Surrogate-model predictions

hexagonal lanthanum(III) oxide, Bi<sub>i</sub> migration, charge state -1 by surrogate HSE06 → migration barrier 0.77 eV
wurtzite AlN (space group P63mc), Na on Al's site next to a vacancy of N by estimated HSE06 → E<sub>bind</sub> (Na<sub>Al</sub><sup>-2</sup> + V<sub>N</sub><sup>+1</sup> → (Na<sub>Al</sub>–V<sub>N</sub>)<sup>-1</sup>, isolated defects minus complex) 2.5 eV
monoclinic HfO2 (space group P21/c), Nb on Hf's site next to interstitial Co by estimated HSE06 (remark: shallow levels aren't counted) → E(+3/+2) - E<sub>VBM</sub> 2.46 eV
monoclinic ZrO2 (space group P21/c), N on O's site next to O on Zr's site by ML-HSE06 (remark: shallow levels aren't counted) → E(-1/-3) - E<sub>VBM</sub> 3.65 eV